(ClO₂)AlF₄ (#9) was studied in ML-r²SCAN+rVV10 (remark: without LO-TO splitting), where its top optical phonon equals 1212 cm⁻¹.

Sr₃CaPtO₆ (#167) was studied in ML-r2SCAN, where its shear modulus equals 62 GPa.

SrCaBN2Cl (P21/m) was studied in ML-r²SCAN+rVV10, where its mean electron mass equals 0.51 electron masses.

Zn₂BiSbO₆ (#146) was studied in ML-r2SCAN (remark: without LO-TO splitting), where its top optical phonon equals 680 cm⁻¹.

YPt₂ (111) [Fd3̄m] on a BaTe (100) [Fm3̄m] substrate was studied in ML-r²SCAN+rVV10 with HSE06 band edges (remark: this method failed a lab check), where its electron barrier equals 0.38 eV.

SrMnF6 (R-3) was studied in ML-r2SCAN, where its hole mass equals 10.6 m_e.

Nb₂Fe₃Ir (#194) was studied in ML-r²SCAN, from the Fermi surface, where its mean plasma frequency equals 2.12 eV.

AgPtRhS₄ (#148) was studied in ML-r2SCAN, where its bulk modulus equals 99 GPa.

MnPd₃ (102) (#139) was studied in ML-r2SCAN, where its surface energy equals 1.71 J/m².

Rb₂Hf₃Te₇ (#176) was studied in ML-r²SCAN+rVV10, where its mean electron mass equals 0.62 electron masses.

O vacancy in SnMoO5 (C2/m) was studied in ML-r²SCAN with HSE06 band edges (remark: further charges may be stable), where its transition level above valence band (0/-1) equals 3.03 eV.

HgZn₂BeS₄ (110) (#121) was studied in ML-r²SCAN+rVV10, where its surface energy equals 0.62 J/m².